# Surrogate-model predictions for known or invented materials (not calculations)

ML-r2SCAN+U run on monoclinic InO₆RaTiV [Pc] finished: bulk modulus = 140 GPa
ML-r²SCAN run on tetragonal Ga₂Zr₃ [P4/mbm], neutral vacant Zr site (Va(Zr)), under zirconium-rich conditions finished: formation energy = 3.28 eV
ML-r2SCAN+rVV10 run on Fm3̄m PaN(110) deposited on P6₃/mmc Hf(0001) (remark: this method failed a lab check) finished: work of separation = 3.30 J/m²
ML-r²SCAN run on type-VII clathrate B₃C₃Sr, (100)-oriented surface finished: work function = 2.70 eV
ML-r²SCAN run on Rh impurity in Ni at T = 900 K finished: free energy of segregation to grain boundaries = -0.24 eV
ML-r²SCAN run on monoclinic MoN₅Sc₃ [P2₁/m] finished: estimated band gap = 0.99 eV
ML-r2SCAN+rVV10 run on tetragonal As₂Ni₂OSr₂ [I4/mmm] finished: bulk modulus = 82 GPa
ML-r²SCAN run on AuHg [Cmcm], (131) surface finished: work function = 4.53 eV
ML-r2SCAN+rVV10 run on B12H11MgBrN3S2 [P-1] finished: shear modulus = 6.8 GPa
ML-RPBE run on Tb5Gd6Tl3Ir2 [I4/mcm], (310) surface finished: adsorption energy of H by RPBE = -0.89 eV
ML-r2SCAN+U run on rhombohedral CaCr₈F₄₈RbSc₇ [R3m] finished: estimated band gap = 3.51 eV
ML-HSE06 run on ZrGeO4 [I41/amd], F on O's site (remark: further charges may be stable) finished: transition level above valence band (0/-1) = 4.37 eV
ML-r2SCAN+rVV10 run on melt-quenched amorphous 74.6SiO₂–21.8ZrO₂–3.6B₂O₃ (mol%) (remark: a learned potential made the glass) finished: Young's modulus = 64 GPa
ML-HSE06 + spin-orbit coupling run on In0.625Ga0.375As0.375P0.625/In0.125Ga0.875As on GaAs(001) (remark: this method failed a lab check) finished: electron barrier from the first layer into the second = 0.01 eV
ML-r²SCAN run on orthorhombic CoIn₂Pd₄Sc₄ [Pmm2], (001)-oriented surface finished: surface energy = 1.37 J/m²
ML-HSEsol run on monoclinic Cd₂Mn₂Se₃Te [C2] finished: static dielectric constant = 8.8
ML-r2SCAN+U run on orthorhombic Eu₂O₁₃P₄ [C222₁] finished: estimated band gap = 0.53 eV
ML-r2SCAN+rVV10 run on tetragonal K₂SnSrTe₄ [I4̄2m] finished: bulk modulus = 20.7 GPa
ML-r2SCAN+rVV10 run on monoclinic FeS₃Sb [C2/m] finished: shear modulus = 14.0 GPa
ML-r²SCAN run on monoclinic CuLa₄Ni₂ [Cc] finished: plasma frequency = 1.73 eV
ML-r²SCAN run on cubic KTe₈V₅ [Fd3̄m] (remark: without LO-TO splitting) finished: highest zone-center phonon = 248 cm⁻¹
ML-r²SCAN run on orthorhombic S₃Y₂ [Fddd], neutral vacant S site (Va(S)), under sulfur-rich conditions finished: formation energy = 4.70 eV
ML-r²SCAN run on tetragonal GaPd₃ [P4/mbm] finished: estimated band gap = 0.00 eV
ML-HSE06 + spin-orbit coupling run on interface of AlGaP (Al content 93.75%) with AlGaP (Al content 18.75%) (substrate: GaP(001)) (remark: this method failed a lab check) finished: electron barrier from the first layer into the second = 0.47 eV